Machine-learning estimates for known or invented materials (not simulated directly).

ML-RPBE run on TaHf3N4 in Cmmm, (061) surface finished: RPBE ΔE_ads(*H) = -0.58 eV
an ML model of the study of adsorption in HSE06+D4 (starting from r2SCAN's structures) run on InSbF4 (210) surface in No. 62 finished: HSE06+D4 adsorption energy of sulfur = 0.47 eV
an ML model of the study of adsorption in HSE06 (starting from r2SCAN's structures) run on Y2Au3Al6 (10-10) surface in No. 189 finished: adsorption energy E_ads of CH3 calculated with the HSE06 hybrid functional = -0.05 eV
an ML model of the study of adsorption in HSE06 (starting from r2SCAN's structures) run on LiHf3P4 (001) surface in No. 139 finished: DFT-HSE06 adsorption energy of atomic hydrogen = 0.46 eV
ML-DFT (r2SCAN) run on cobalt (111) surface in No. 225 finished: r2SCAN-calculated sulfur adsorption energy ΔE_S = -2.02 eV
ML-DFT (r2SCAN) run on Ir3Ni (01-12) surface in No. 166 finished: r2SCAN-calculated hydrogen adsorption energy ΔE_H = -0.68 eV
ML-RPBE run on Ba8AsN2 (10-1) surface in No. 12 finished: CO adsorption energy using the revised PBE functional of Hammer, Hansen and Nørskov = -1.01 eV
ML-RPBE run on Al4BiSeS2 (210) surface in No. 216 finished: RPBE ΔE_ads(*H) = -0.23 eV
ML-RPBE run on V2Bi4As6O23 (011) surface in No. 18 finished: RPBE ΔE_ads(*H) = -0.44 eV
ML-RPBE run on IrCsTe2O8 (100) surface in No. 14 finished: RPBE ΔE_ads(*H) = -0.84 eV
ML-RPBE run on LaSb7Ir3PdPt3 (210) surface in No. 31 finished: RPBE ΔE_ads(*N) = 0.86 eV
ML-RPBE run on Y3Co7B2 (11-26) surface in No. 166 finished: RPBE ΔE_ads(*C) = 1.07 eV
ML-DFT (r2SCAN) run on Y5Tc2Bi (001) surface in No. 140 finished: r2SCAN-calculated hydrogen adsorption energy ΔE_H = -0.91 eV
ML-RPBE run on Hf5V2C3 (0001) surface in No. 166 finished: RPBE ΔE_ads(*N) = -2.67 eV
ML-RPBE run on Ga3Re2In (001) surface in No. 123 finished: RPBE ΔE_ads(*O) = 0.17 eV
ML-RPBE run on Zr4CuGa (312) surface in No. 97 finished: RPBE ΔE_ads(*H) = -0.95 eV
ML-RPBE run on PdGeAs (100) surface in No. 14 finished: RPBE ΔE_ads(*N) = 1.50 eV
an ML model of the study of adsorption in HSE06 (starting from r2SCAN's structures) run on aluminum phosphide (100) surface in No. 225 finished: DFT-HSE06 adsorption energy of atomic carbon = 4.02 eV
ML-RPBE run on Ta3TiB5 (11-20) surface in No. 160 finished: RPBE ΔE_ads(*N) = -1.65 eV
ML-RPBE run on Ca2Pt3O8 in C2/m, (100) surface finished: RPBE ΔE_ads(*O) = 3.04 eV
an ML model of the study of adsorption in HSE06+D4 (starting from r2SCAN's structures) run on Ga2O3 in R-3c, (11-20) surface finished: HSE06+D4 adsorption energy of hydrogen = -0.11 eV
an ML model of the study of adsorption in HSE06+D4 (starting from r2SCAN+rVV10's structures) run on Sr4SnTe5 (211) surface in No. 79 finished: HSE06+D4 adsorption energy of oxygen = 1.04 eV
an ML model of the study of adsorption in HSE06+D4 (starting from r2SCAN's structures) run on Fe4Ni7Ir (001) surface in No. 2 finished: HSE06+D4 adsorption energy of hydrogen = -0.79 eV
ML-RPBE run on MgAg5Sb (102) surface in No. 123 finished: RPBE ΔE_ads(*H) = 0.22 eV